Estimated by a model fitted to DFT

hexagonal InN(11-20) covered by cubic SrF<sub>2</sub>(110) was studied in ML-estimated r2SCAN+rVV10, where its ideal work of separation equals 0.66 J m-2.
Within ML-estimated r2SCAN+rVV10, Pnma Ir3Si4(100) on Cmcm ZrSi2(001) is found to have an ideal work of separation of 2.78 J m-2.
Fm-3m Cu(111) on P3121 Se(10-10) was studied in ML-estimated r2SCAN+rVV10 (remark: this method failed a lab check: work of separation), where its ideal work of separation equals 1.36 J m-2.
Within ML-estimated r2SCAN+rVV10, HfO<sub>2</sub>(001) [Pbca] covered by tetragonal HfH<sub>2</sub>(112) (remark: this method failed a lab check: work of separation) is found to have an ideal work of separation of 1.8 J m-2.
cubic BAs(110) covered by tetragonal ZrH<sub>2</sub>(101) was studied in ML-estimated r2SCAN+rVV10 (remark: this method failed a lab check: work of separation), where its ideal work of separation equals 1.91 J m-2.
Within ML-estimated r2SCAN+rVV10, hexagonal BN(0001) covered by hexagonal Na<sub>3</sub>Sb(0001) is found to have an ideal work of separation of 0.28 J m-2.
Within ML-estimated r2SCAN+rVV10, hexagonal MoN(10-10) covered by orthorhombic FeB(210) is found to have an ideal work of separation of 3.26 J m-2.
Within ML-estimated r2SCAN+rVV10, Fd-3m SrPd2(111) on P63/mmc Pm(0001) is found to have an ideal work of separation of 2.08 J m-2.
monoclinic MoO<sub>2</sub>(010) covered by trigonal TiSe<sub>2</sub>(0001) was studied in ML-estimated r2SCAN+rVV10, where its ideal work of separation equals 0.3 J m-2.
Within ML-estimated r2SCAN+rVV10, TaN-ended TaN(11−21) (ε-TaN structure) covered by CuZn(110) (remark: this method has passed no lab check, and failed one on pairs that react) is found to have an ideal work of separation of 2.47 J m-2.
Within ML-estimated r2SCAN+rVV10, rhombohedral NiS(02-21) covered by TiSi<sub>2</sub>(021) [Cmcm] is found to have an ideal work of separation of 1.96 J m-2.
cubic Nb<sub>3</sub>Pt(110) covered by tetragonal Ir<sub>3</sub>Si(001) was studied in ML-estimated r2SCAN+rVV10, where its ideal work of separation equals 5.8 J m-2.
Within ML-estimated r2SCAN+rVV10, hexagonal NaO(10-10) covered by hexagonal BaAg<sub>5</sub>(10-10) (remark: this method failed a lab check: work of separation) is found to have an ideal work of separation of 1.57 J m-2.
cubic MgO(100) covered by orthorhombic SiSe<sub>2</sub>(110) was studied in ML-estimated r2SCAN+rVV10, where its ideal work of separation equals 0.23 J m-2.
Within ML-estimated r2SCAN+rVV10, tetragonal CdZnTe<sub>2</sub>(100) [zincblende (110)] covered by tetragonal Nb<sub>5</sub>Ge<sub>3</sub>(110) (remark: this method failed a lab check: work of separation) is found to have an ideal work of separation of 1.88 J m-2.
Within ML-estimated r2SCAN+rVV10, cubic Ge(110) covered by tetragonal SnO<sub>2</sub>(110) is found to have an ideal work of separation of 1.83 J m-2.
Pm-3m RuAl(100) on P42/mnm GeO2(100) was studied in ML-estimated r2SCAN+rVV10 (remark: this method failed a lab check: work of separation), where its ideal work of separation equals 2.95 J m-2.
Within ML-estimated r2SCAN+rVV10, tetragonal ZrO<sub>2</sub>(001) covered by rhombohedral KPrO<sub>2</sub>(10-14) is found to have an ideal work of separation of 1.1 J m-2.
rhombohedral BaTiO<sub>3</sub>(11-20) covered by hexagonal Ti<sub>2</sub>AlN(0001) was studied in ML-estimated r2SCAN+rVV10 (remark: this method failed a lab check: work of separation), where its ideal work of separation equals 2.57 J m-2.
Within ML-estimated r2SCAN+rVV10, monoclinic Ga<sub>2</sub>O<sub>3</sub>(100) covered by cubic Ir(100) (remark: this method failed a lab check: work of separation) is found to have an ideal work of separation of 1.05 J m-2.
cubic Mo<sub>3</sub>Ge(111) covered by cubic Cr(100) was studied in ML-estimated r2SCAN+rVV10, where its ideal work of separation equals 4.06 J m-2.
Within ML-estimated r2SCAN+rVV10, cubic TaIr<sub>3</sub>(100) covered by tetragonal TiAl<sub>3</sub>(112) is found to have an ideal work of separation of 5.2 J m-2.
orthorhombic CsCuO(110) covered by orthorhombic RuP<sub>2</sub>(010) was studied in ML-estimated r2SCAN+rVV10, where its ideal work of separation equals 0.48 J m-2.
Within ML-estimated r2SCAN+rVV10, cubic Ba<sub>2</sub>MgWO<sub>6</sub>(111) covered by orthorhombic Si<sub>2</sub>N<sub>2</sub>O(100) is found to have an ideal work of separation of 1.32 J m-2.